Surrogate-model predictions

estimated r²SCAN+rVV10 run on P63/mmc Co(0001) on Fm-3m YH2(111) finished: interfacial work of separation = 2.4 J/m²
estimated r²SCAN+rVV10 run on CuPd (110) coating on MoB₂ (101̄4) (remark: this method has passed no lab check, and failed one on pairs that react) finished: interfacial work of separation = 3.43 J/m²
estimated r²SCAN+rVV10 run on YZn (110)/PdCoO₂ (011̄2) stack finished: interfacial work of separation = 3.23 J/m²
estimated r²SCAN+rVV10 run on Nb₃Sn (100)/WO₃ (001) stack (remark: this method failed a lab check: work of separation) finished: interfacial work of separation = 2.66 J/m²
estimated r²SCAN+rVV10 run on ZnTe (100)/KSmS₂ (101̄4) stack finished: interfacial work of separation = 0.61 J/m²
estimated r²SCAN+rVV10 run on Re (0001)/Bi₂Ru₂O₇ (110) stack finished: interfacial work of separation = 3.3 J/m²
estimated r²SCAN+rVV10 run on WB₂ (0001)/PbI₂ (0001) [4H polytype] stack (remark: this method failed a lab check: work of separation) finished: interfacial work of separation = 1.14 J/m²
estimated r²SCAN+rVV10 run on CdCl₂ (0001)/Sm₂O₂Te (101) stack finished: interfacial work of separation = 0.46 J/m²
estimated r²SCAN+rVV10 run on VRh₃ (100)/AlNbO₄ (201̄) stack (remark: this method failed a lab check: work of separation) finished: interfacial work of separation = 1.22 J/m²
estimated r²SCAN+rVV10 run on Co₂B (101)/BAs (110) stack (remark: this method failed a lab check: work of separation) finished: interfacial work of separation = 2.71 J/m²
estimated r²SCAN+rVV10 run on Cr₃C₂ (001)/NbPd₃ (101) stack finished: interfacial work of separation = 4.73 J/m²
estimated r²SCAN+rVV10 run on Imm2 Cu2SnTe3(101) on P42/nmc HfO2(101) (remark: this method failed a lab check: work of separation) finished: interfacial work of separation = 0.63 J/m²
estimated r²SCAN+rVV10 run on F-43m YPtSb(110) on I-42d CuGaSe2(110) finished: interfacial work of separation = 1.13 J/m²
estimated r²SCAN+rVV10 run on Fd-3m Bi2Ir2O7(111) on F-43m CuCl(111)A (remark: this method failed a lab check: work of separation) finished: interfacial work of separation = 0.89 J/m²
estimated r²SCAN+rVV10 run on ScB₁₂ (100)/Cu (111) stack finished: interfacial work of separation = 2.93 J/m²
estimated r²SCAN+rVV10 run on TiTe₂ (0001)/Hf₂Si (001) stack finished: interfacial work of separation = 2.14 J/m²
estimated r²SCAN+rVV10 run on Fm-3m Ac(111) on Pmmn Cu3Sn(100) finished: interfacial work of separation = 2.21 J/m²
estimated r²SCAN+rVV10 run on Sr(111) on Si-ended Mo3Si(110) (A15 structure) (remark: this method has passed no lab check, and failed one on pairs that react) finished: interfacial work of separation = 2.03 J/m²
estimated r²SCAN+rVV10 run on Fm-3m ThN(111) on P6422 TaSi2(0001) finished: interfacial work of separation = 3.43 J/m²
estimated r²SCAN+rVV10 run on Ba₄As₂O (001)/SiO₂ (100) (I4̄2d) stack finished: interfacial work of separation = 1.24 J/m²
estimated r²SCAN+rVV10 run on ThP (100)/AlP (100) stack (remark: this method failed a lab check: work of separation) finished: interfacial work of separation = 1.36 J/m²
estimated r²SCAN+rVV10 run on MgSb₂O₆ (100)/BaCl₂ (100) stack finished: interfacial work of separation = 0.84 J/m²
estimated r²SCAN+rVV10 run on RbSmS₂ (0001)/SrIn₂P₂ (0001) stack finished: interfacial work of separation = 0.36 J/m²
estimated r²SCAN+rVV10 run on ThRh₃ (100)/PtF₄ (100) stack (remark: this method failed a lab check: work of separation) finished: interfacial work of separation = 4.74 J/m²